Surrogate-model predictions

| Crystal | Case | Functional | Binding energy ((As_Si-Mn_Si)^× from As_Si^• + Mn_Si′, positive if bound) [eV] |
|---|---|---|---|
| 4H-silicon carbide | defect pair of manganese at the silicon position and arsenic at the silicon position (MnSi–AsSi) | ML-HSE06 hybrid DFT | 0.5 |